Q: What does ML-r2SCAN+rVV10 give for amorphous Si63Ba37 oxynitride with 36% N (remark: a learned potential made the glass)?
A: The formation energy is -2.43 eV/atom.

Q: What does ML-r²SCAN give for BaSi3/amorphous ZrO2 (remark: a learned potential made the glass; this method failed a lab check)?
A: The effective work function is 3.56 eV.

Q: What does ML-r2SCAN+rVV10 give for a P63/m PrBr3(10-10)/Pnma LaYO3(001) junction, fit 2 (remark: this method failed a lab check)?
A: The work of separation is 0.69 J/m².

Q: What does ML-r²SCAN give for Ca1 Zn17 Zr1 (space group P21)?
A: The shear modulus is 56 GPa.

Q: What does ML-r2SCAN+rVV10 with HSE06 band edges give for I4/mmm NbPd3(001) on P42/m PdS(001) (remark: this method failed a lab check)?
A: The electron barrier is -0.14 eV.

Q: What does ML-HSE06 + SOC give for an In0.4375Al0.5625As0.5P0.5/InGaAs (In fraction 0.3125) heterostructure on a (110) InP substrate (remark: this method failed a lab check)?
A: The electron barrier from the first layer into the second is -0.71 eV.

Task: estimate the ML-r2SCAN+rVV10 result for a-W0.42Si0.31Nb0.27O2.56 (remark: a learned potential made the glass).
Answer: density 4.08 g/cm³

Task: estimate the ML-r2SCAN+rVV10 result for PuS2Br2 (space group C2/m).
Answer: hole mass 6.8 m_e

Task: estimate the ML-r²SCAN result for Co and Ga on each other's sites in Co1 Ga1 Na2 O4 (space group P-3m1) (charge: 0).
Answer: energy to exchange two nearby atoms 0.87 eV

Task: estimate the ML-HSE result for H2 I2 Mn1 (space group C2/m).
Answer: estimated band gap 3.89 eV

Q: What does ML-r2SCAN+rVV10 give for a neutral vacant Tl site in Si9 Tl1 (space group R-3m) (Tl-rich)?
A: The formation energy is 0.96 eV.

Q: What does ML-r²SCAN give for Ga and Tl on each other's sites in Ga1 P2 Tl1 (space group P-4m2) (charge: 0)?
A: The energy to exchange two nearby atoms is -0.18 eV.

Task: estimate the ML-HSE result for an O interstitial in Co1 I1 O6 Sr1 (space group P312) (remark: further charges may be stable).
Answer: transition level above valence band (+1/0) 1.25 eV

Task: estimate the ML-HSE result for a-Si0.47La0.34Ta0.19O1.93 (remark: a learned potential made the glass).
Answer: estimated gap with tail states 5.43 eV

Task: estimate the ML-r2SCAN+rVV10 result for the (100) face of Ag1 Al1 As4 Sn2 (space group I-4).
Answer: ionization potential 5.02 eV

Task: estimate the ML-r2SCAN+rVV10 result for PdV2Se6 (space group Cccm).
Answer: bulk modulus 39.7 GPa

Q: What does ML-HSE give for H20 I8 O12 Ta4 (space group P-1)?
A: The estimated band gap is 2.75 eV.

Task: estimate the ML model of the study of a defect (r2SCAN+rVV10, against HSE06's band edges) result for a Cr-on-Ge substitution in Ge1 Hg1 Li2 S2 Te2 (space group C2) (remark: further charges may be stable).
Answer: defect's formation energy in mid-gap, under the growth that favours it 1.47 eV

Q: What does ML-r²SCAN give for the (001) surface of LiSr2Sn3O8(OH) (space group P-1)?
A: The ionization potential is 5.72 eV.

Q: What does ML-r2SCAN+rVV10 give for a-Ag0.46Se0.36In0.18 (remark: a learned potential made the glass)?
A: The Young's modulus is 40.4 GPa.

Q: What does ML-r2SCAN with HSE06 band edges give for a N-on-O substitution in Ag1 Mg1 O4 V1 (space group Pnma) (remark: further charges may be stable)?
A: The transition level above valence band (+1/0) is 0.79 eV.

Q: What does ML-r2SCAN+rVV10 with HSE06 band edges give for C2/m Al2O3(100) with a P6/mmm ThNi2(10-10) overlayer (remark: this method failed a lab check)?
A: The electron barrier is 2.24 eV.

Task: estimate the ML-r2SCAN+D3 result for a-Te0.69As0.15Ge0.08Si0.08 (remark: a learned potential made the glass).
Answer: estimated gap without tail states 1.03 eV

Q: What does ML-r²SCAN give for Nb3La/amorphous SiO2 (remark: a learned potential made the glass)?
A: The unrelaxed work of separation is 2.09 J/m².